ML-r²SCAN predicts that LiYS₂ (R3̄m, #166) has an elastic constant (C33) of 79 GPa.
ML-r²SCAN predicts that Sc₃AlRu₂ (I4/mmm, #139) has an elastic constant (C33) of 176 GPa.